Estimated by a model fitted to DFT

We ran ML-r2SCAN on Mn(i) in the +3 charge state in Al2O3 in C2/m (θ-phase) and found that its migration energy is 0.9 eV.